trigonal HfN2Zn [P3m1, trigonal], neutral V(N) center, under nitrogen-rich conditions by ML-r²SCAN -> E_f 3.44 eV
rhombohedral Bi3LiTe2 [R-3m, rhombohedral], neutral V(Li) center, under lithium-rich conditions by ML-r²SCAN -> E_f 1.45 eV
K2ZrTe3O12 [R-3m], neutral Zr vacancy, Zr-rich by ML-r²SCAN -> E_f 15.55 eV
rhombohedral BScTl [R-3m, rhombohedral], neutral V(B) center, under boron-rich conditions by ML-r²SCAN -> E_f 2.43 eV
triclinic CoGaInNb [P1, triclinic], neutral V(Nb) center, under niobium-rich conditions by ML-r²SCAN -> E_f 1.69 eV
rhombohedral Ba2K2O3 [R-3m, rhombohedral], neutral V(O) center, under oxygen-rich conditions by ML-r²SCAN -> E_f 5.58 eV
triclinic Y(HCO2)3 [P-1, triclinic], neutral V(O) center, under oxygen-rich conditions by ML-r²SCAN -> E_f 3.86 eV
rhombohedral In2O3W [R-3, rhombohedral], neutral V(O) center, under oxygen-rich conditions by ML-r²SCAN -> E_f 4.42 eV
YCrNbO7 [P2/c], neutral Y vacancy, Y-rich by ML-r²SCAN -> E_f 14.56 eV
orthorhombic B2NiPd2 [Fddd, orthorhombic], neutral V(Ni) center, under nickel-rich conditions by ML-r²SCAN -> E_f 1.65 eV
monoclinic Cu2Ga6Ni [P21/c, monoclinic], neutral V(Ga) center, under gallium-rich conditions by ML-r²SCAN -> E_f 0.66 eV
CdAlAsS [R3m], neutral Cd vacancy, Cd-rich by ML-r²SCAN -> E_f 3.13 eV
tetragonal Mg2Pd5Sc [I4/mmm, tetragonal], neutral V(Sc) center, under scandium-rich conditions by ML-r²SCAN -> E_f 4.11 eV
orthorhombic GaIn3MgY7Zn2 [Fmmm, orthorhombic], neutral V(In) center, under indium-rich conditions by ML-r²SCAN -> E_f 2.14 eV
monoclinic Cl2MoO2 [Cc, monoclinic], neutral V(O) center, under oxygen-rich conditions by ML-r²SCAN -> E_f 3.03 eV
tetragonal Au2CMoO6 [P42/nnm, tetragonal], neutral V(Mo) center, under molybdenum-rich conditions by ML-r²SCAN -> E_f 9.88 eV
Cs2Ag2PdTe3 [P21/m], neutral Cs vacancy, Cs-rich by ML-r²SCAN+rVV10 -> E_f 3.10 eV
RbTaTeO6 [Imma], neutral O vacancy, O-rich by ML-r²SCAN -> E_f 2.55 eV
HfSe2 [P-3m1], neutral Hf vacancy, Hf-rich by ML-r²SCAN+rVV10 -> E_f 7.23 eV
orthorhombic Ag2INO3 [P212121, orthorhombic], neutral V(Ag) center, under silver-rich conditions by ML-r²SCAN -> E_f 0.72 eV
hexagonal InO3Sc [P63mc, hexagonal], neutral V(Sc) center, under scandium-rich conditions by ML-r²SCAN -> E_f 13.99 eV
monoclinic Ba3Ga2N4 [C2/c, monoclinic], neutral V(N) center, under nitrogen-rich conditions by ML-r²SCAN -> E_f 2.17 eV
monoclinic As2Ba4Te [Cc, monoclinic], neutral V(Te) center, under tellurium-rich conditions by ML-r²SCAN -> E_f 4.51 eV
Zr2SiN4 [P-6m2], neutral N vacancy, N-rich by ML-r²SCAN -> E_f 1.95 eV
Mg2NbNi3Sb3 [Cc], neutral Ni vacancy, Ni-rich by ML-r²SCAN -> E_f 1.00 eV
orthorhombic Au4Ge4Y3 [Immm, orthorhombic], neutral V(Au) center, under gold-rich conditions by ML-r²SCAN -> E_f 0.82 eV
triclinic Br3H20IN2O14 [P-1, triclinic], neutral V(H) center, under hydrogen-rich conditions by ML-r²SCAN+rVV10 -> E_f 1.68 eV
triclinic BiF13N2Se3Sr2 [P1, triclinic], neutral V(Bi) center, under bismuth-rich conditions by ML-r²SCAN -> E_f 7.01 eV
Ba7Mn7TeF32 [I4/mcm], neutral Ba vacancy, Ba-rich by ML-r²SCAN -> E_f 7.78 eV
orthorhombic O7Ti2Tl2 [Imma, orthorhombic], neutral V(O) center, under oxygen-rich conditions by ML-r²SCAN -> E_f 1.29 eV
orthorhombic AlScSe3 [Cmc21, orthorhombic], neutral V(Se) center, under selenium-rich conditions by ML-HSE06+D3 -> E_f 3.54 eV
hexagonal AgMgP [P-62m, hexagonal], neutral V(P) center, under phosphorus-rich conditions by ML-r²SCAN -> E_f 1.55 eV